## Pd₉OsNi₂Zn₁₈Al₆ (space group P4/mmm)
ML-DFT-r2SCAN results
color coordinate L*: 80

## Sc₆Ca₃B₃Se₂O (space group Pmmn)
ML-DFT-r2SCAN results
color coordinate L*: 68

## Hf₈Mn₇B₃₂Mo (space group P6₃/mmc)
ML-DFT-r2SCAN results
color coordinate L*: 77

## Sn₄CoSc (space group I4/mcm)
ML-DFT-r2SCAN results
color coordinate L*: 80

## WNd₂C₂ (space group P4₂/mnm)
ML-DFT-r2SCAN results
color coordinate L*: 72

## RhIr₃La₂Ac₆Se₄ (space group P4̄2m)
ML-DFT-r2SCAN results
color coordinate L*: 64

## Zr2SnSb (space group Pmma)
ML-DFT-r2SCAN results
color coordinate L*: 75

## Ba2PtInO6 (space group Fm-3m)
ML-DFT-r2SCAN results
color coordinate L*: 48

## CaAlPd (space group Imma)
ML-DFT-r2SCAN results
color coordinate L*: 83

## In₄AlNiSr₂ (space group Amm2)
ML-DFT-r2SCAN results
color coordinate L*: 79

## Y₃P₂Se (space group Immm)
ML-DFT-r2SCAN results
color coordinate L*: 56

## La₇Be₃CuSi₇Ag₇Pt₇ (space group F4̄3m)
ML-DFT-r2SCAN results
color coordinate L*: 74

## Al₃Pt₄Mg₂ (space group Cmce)
ML-DFT-r2SCAN results
color coordinate L*: 83

## Zn₂Au₆Al (space group C2/m)
ML-DFT-r2SCAN results
color coordinate L*: 87

## Ir₄Ta₅ (space group I4/mmm)
ML-DFT-r2SCAN results
color coordinate L*: 79

## S2TiGa (space group P4/mmm)
ML-DFT-r2SCAN results
color coordinate L*: 68